Predictions of a model fitted to DFT for possibly hypothetical materials (not simulated directly).

| formula | space group | method | formation energy [eV per atom] |
|---|---|---|---|
| tetragonal Sc2ZrRu | P4/mmm | ML-r²SCAN | -0.3 |